Learned estimates of DFT results for known or invented materials.

formula & method & density ρ [g cm⁻³] \\
\hline
a-Si$_{0.81}$Mg$_{0.14}$Al$_{0.05}$O$_{1.84}$ & an ML model of a learned potential & 2.28 \\
amorphous silicon yttrium aluminum oxynitride (Y/(Si+Y+Al) = 0.24, Al/(Si+Y+Al) = 0.2, N/(N+O) = 0.06) & an ML model of a learned potential & 3.15 \\
amorphous silicon aluminum oxynitride (Al/(Si+Al) = 0.31, N/(N+O) = 0.4) & an ML model of a learned potential & 2.74 \\
amorphous Al55Si32Ta13 oxide & an ML model of a learned potential & 3.35 \\
amorphous Si64Y17Ta14Ti5 oxide & an ML model of a learned potential & 3.45 \\
amorphous Al64Sb36 oxide & an ML model of a learned potential & 3.80 \\
a-Se$_{0.59}$Sn$_{0.3}$Ga$_{0.06}$Si$_{0.05}$ & an ML model of a learned potential & 4.88 \\
amorphous Sb5Ge15Se70Te10 & an ML model of a learned potential & 4.36 \\
a-Se$_{0.41}$Ge$_{0.24}$Te$_{0.22}$Ga$_{0.07}$As$_{0.06}$ & an ML model of a learned potential & 4.67 \\
a-La$_{0.86}$Al$_{0.14}$O$_x$ & an ML model of a learned potential & 5.65 \\
amorphous aluminum magnesium oxynitride (Mg/(Al+Mg) = 0.09, N/(N+O) = 0.1) & an ML model of a learned potential & 2.93 \\
amorphous GeSeS (atomic ratio Ge:Se:S = 14:61:25) & an ML model of a learned potential & 3.49 \\
a-S$_{0.83}$Ge$_{0.15}$Sb$_{0.02}$ & an ML model of a learned potential & 2.29 \\
amorphous silicon tantalum strontium titanium oxynitride (Ta/(Si+Ta+Sr+Ti) = 0.06, Sr/(Si+Ta+Sr+Ti) = 0.06, Ti/(Si+Ta+Sr+Ti) = 0.02, N/(N+O) = 0.23) & an ML model of a learned potential & 2.95 \\
a-As$_{0.56}$Se$_{0.41}$Ge$_{0.03}$ & an ML model of a learned potential & 4.31 \\
a-Si$_{0.68}$Al$_{0.27}$La$_{0.05}$O$_{1.84}$ & an ML model of a learned potential & 2.53 \\
amorphous Ge26Ga7Se56Te11 & an ML model of a learned potential & 4.37 \\
a-Si$_{0.41}$Ta$_{0.28}$Y$_{0.2}$Ti$_{0.11}$O$_{2.04}$ & an ML model of a learned potential & 4.49 \\
amorphous silicon lanthanum oxynitride (La/(Si+La) = 0.46, N/(N+O) = 0.09) & an ML model of a learned potential & 4.49 \\
a-Ti$_{0.62}$Ga$_{0.26}$Ta$_{0.12}$O$_{1.93}$ & an ML model of a learned potential & 4.80 \\
a-Al$_{0.36}$Ti$_{0.34}$Sc$_{0.25}$Si$_{0.05}$O$_{1.7}$ & an ML model of a learned potential & 3.66 \\
a-Si$_{0.36}$Y$_{0.32}$Ta$_{0.32}$O$_2$ & an ML model of a learned potential & 5.06 \\
a-Si$_{0.49}$La$_{0.4}$Al$_{0.05}$Y$_{0.06}$O$_{1.74}$ & an ML model of a learned potential & 4.31 \\
amorphous Ge22Si14Se64 & an ML model of a learned potential & 3.71 \\
a-Ge$_{0.47}$Te$_{0.37}$Se$_{0.16}$ & an ML model of a learned potential & 5.19 \\
amorphous Ta61Ga39 oxynitride with 33% N & an ML model of a learned potential & 6.09 \\
a-Si$_{0.72}$La$_{0.28}$O$_{1.86}$ & an ML model of a learned potential & 3.43 \\
a-S$_{0.49}$As$_{0.26}$La$_{0.25}$ & an ML model of a learned potential & 4.71 \\
amorphous silicon titanium tantalum oxynitride (Ti/(Si+Ti+Ta) = 0.29, Ta/(Si+Ti+Ta) = 0.14, N/(N+O) = 0.1) & an ML model of a learned potential & 3.43 \\
a-Si$_{0.68}$La$_{0.32}$O$_{1.84}$ & an ML model of a learned potential & 3.63 \\
amorphous Y49La39Si12 oxide & an ML model of a learned potential & 5.24 \\
amorphous Ge27As36Se22Te15 & an ML model of a learned potential & 4.74 \\